However they are worded, all statements below give machine-learned estimates of the named method's results, not calculations or measurements. Some random noise has been added.

The value we adopt for the estimated HSE06 complex binding energy (sum of the two neutral formation energies minus that of the neutral pair) of substitutional Co on the Ge site as a nearest neighbour of a single vanadium interstitial in germanium is 2.5 eV.
Property: relaxed work of separation (impurity left on the energetically preferred surface); system: Pb(001) on X2 oxyorthosilicate-type Y2SiO5(001) with Cl at an areal density of 10.4 nm^-2 between them (remark: this method failed a lab check: a work of adhesion's change between two substrates); estimated r2SCAN+rVV10 value: 0.92 J/m².
The binding energy that estimated HSE06 assigns to one Y atom in place of a host Ge atom and interstitial Zr side by side in SiGe, ordered as zinc blende (the real alloy is random) (remark: all defects neutral) is 2.41 eV.
Within the estimated HSE06 approximation, the defect-defect binding energy for SiC (P63mc) containing Zn at an interstitial site and one Hf atom in place of a host Si atom as nearest neighbours (remark: all defects neutral) takes the value 0.66 eV.
With the estimated r2SCAN functional, the dopant segregation energy (best interface site relative to the semiconductor interior, negative if the interface is preferred) for an extra Mo atom between lattice sites at the plane of contact between TiNi3 (relaxed from COD 1010452) and Si(111) (remark: an idealized interface) works out to -3.2 eV.
The estimated HSE06 data give the neutral-pair binding energy for the Zr_Ge substitutional defect paired with the Mo interstitial at nearest-neighbour distance in germanium as about 1.9 eV.
The neutral complex binding energy for Cu at an interstitial site and Zn on the Si sublattice on neighbouring sites in SiGe, according to estimated HSE06, is about 1.9 eV.
Evaluating the binding energy (cost of moving the two defects far apart, all species neutral) for F on the O sublattice with interstitial Cu as its nearest neighbour in In2O3 with estimated HSE06 gives -0.03 eV.
The short answer is that the estimated HSE06 neutral-state binding energy for a single Ru interstitial immediately neighbouring Zr substituting for Ge in SiGe, ordered as zinc blende (the real alloy is random) is about 2.1 eV.
For a single Al interstitial with interstitial Li as its nearest neighbour in silicon, estimated HSE06 gives the neutral-state binding energy as about 0.50 eV.
The interfacial work of separation (both surfaces relaxed, impurity retained by the one that binds it more strongly) that estimated r2SCAN+rVV10 assigns to TiN(001)/Nb2O5(111) (B-type pentoxide structure) with 12.9 atoms of B per square nanometre between film and substrate (remark: this method failed a lab check: a work of adhesion's change between two substrates) is 1.0 J/m².
We consider the V_Te defect paired with Ta at an interstitial site at nearest-neighbour distance in zinc-blende CdTe, for which the estimated HSE06 binding energy (neutral pair relative to its separate neutral parts, positive if bound) is about 1.78 eV.
For the overall cluster binding energy (all species neutral, positive when more stable than the fully separated parts) of the B2Si2V complex in germanium, estimated HSE06 yields about 0.0 eV.
Applied to Ni(111) on WO3(010) (monoclinic tungsten trioxide structure) with N at a coverage of 0.38 ML where the two meet (remark: this method failed a lab check: a work of adhesion's change between two substrates), estimated r2SCAN+rVV10 gives the interfacial work of separation (both surfaces relaxed, impurity retained by the one that binds it more strongly) as about 0.40 J/m2.
The estimated r2SCAN+rVV10 number for the relaxed interfacial work of separation of the K(110)/tungsten carbide-type MoC(10-11) junction incorporating an amount of C equivalent to 2.17 ML (remark: this method has passed no lab check, and failed one on pairs that react) is about 1.12 J/m².
Modelling an extra Co atom between lattice sites added to the dopant-decorated vacancy Mg4V in silicon with estimated HSE06, one finds that the sequential binding energy (energy with which the preformed neutral cluster holds one further neutral interstitial) is 2.87 eV.
